Crystal  Space group  Theory  Valence-band hole effective mass [m0]
orthorhombic B₆Ba₄Ca₃O₂₁Pa₂  Pmn2₁, orthorhombic  ML-r²SCAN  7.6
trigonal MnO₆SSn  P3̄1c, trigonal  ML-r²SCAN+U  9.2
orthorhombic Br₄CaLi₂  Cmmm, orthorhombic  ML-r²SCAN  1.68
rhombohedral InLa₃Se₆  R3̄, rhombohedral  ML-r²SCAN  2.03
Li3Ag3P2S8  P21  ML-r²SCAN  1.69
Ra4La4YSc3O16  P21/m  ML-r²SCAN  2.97
triclinic LuNaO₈W₂  P1̄, triclinic  ML-r²SCAN  4.7
rhombohedral FrI₆K₅  R32, rhombohedral  ML-r²SCAN+rVV10  3.15